Estimates, from a fitted model

Columns: ML-estimated band gap [eV]; ML-estimated thermal conductivity [W/(m K)]
Y3GaSe6 | 2.03 1.20
Al2Sn2Se5 (P-3m1) | 1.65 0.93
Sr2MnO2Ag2Se2 | 1.33 1.35
P2H11C4Br0.05N0.95O6 | 6.08 1.73
B0.94V0.06N | 3.70 46.5
Tl0.0077Si0.026Sn0.0003Ge0.966 | 0.66 9.6
Ba2C5N8 | 4.56 3.98
Ge4As2O11 | 4.48 4.59
Er0.4S12Sn3Y3.6 | 1.70 1.02
Ba4Hf2.3Zr0.7O10 | 4.69 2.13
BiOCl0.06I0.94 | 1.75 0.97
Cs2ZnSn2.25Ge0.75Te8 (P2_12_12_1) | 1.00 0.50
LiAuI3 | 1.08 0.56
RbGdHgS3 | 3.09 0.90
Rb2Ni2O3 | 1.97 2.69
Rb3In2I9 | 2.41 0.360
Rb4Eu0.25Ca0.75I6 | 3.69 0.67
CaLa0.15Eu0.85BrO2 | 3.08 3.07
Dy2Pd2O7 | 1.48 4.89
Ag8SiSe6 | 1.09 0.247
InAl0.6Ga0.4S3 | 2.96 1.16
LiGdBi2Te2S3 | 0.61 0.67
Ti3N4 | 0.89 7.1
CsYSnS4 | 2.66 1.01